R3̄ sodium bismuthate (0001)/P3̄m1 lanthanum oxysulfide (0001) heterointerface; ML-r2SCAN+rVV10 with HSE06 band edges; hole barrier from NaBiO₃ into La₂O₂S -2.13 eV